# Estimates from a network trained on simulations

With ML-HSE06, we obtain for CrGe2VO7 [P-1] an electronic permittivity of 4.29.
With ML-r²SCAN, we obtain for AgAl11O17 [Ama2] an electronic permittivity by r2SCAN of 2.83.
With ML-r²SCAN, we obtain for Ba2NbSiSn2BiO12 [Fm-3m] an electronic permittivity of 4.85.
Calculations on TaGaBaO5 [C2/c] with ML-HSE06 yield an electronic permittivity of 3.77.
Calculations on La3Al2FeCoO11 [P-1] with ML-r2SCAN+U and HSE06 yield an electronic permittivity of 5.50.
Calculations on Zn3Mg3B2Te3S6 [P-3] with ML-r²SCAN yield an electronic permittivity by r2SCAN of 5.67.
With ML-HSE06, on the structure from r2SCAN, we obtain for TiSc2O5 [Pnma] an electronic permittivity of 4.55.
Calculations on Rh4Co9Fe3O24 [Immm] with ML-HSE06 yield an electronic permittivity of 6.45.